Machine-learning estimates, not calculations

estimated HSE06 predicts that a complex of calcium in place of one gallium atom and magnesium on the gallium site in β-Ga2O3 has a complex binding energy with E_F at the conduction band's bottom of -0.47 eV.
ML-HSE06 gives As occupying one O site and a vacancy on the O sublattice side by side in polar orthorhombic HfO2 an energy released by the reaction As_O(-1) + v_O(-2) → As_O–v_O(-3) of 0.65 eV.
ML-estimated HSE06 predicts that a Cu interstitial beside a Be atom occupying an Al site in sapphire (Al2O3) has a binding energy of the +1 complex of 1.73 eV.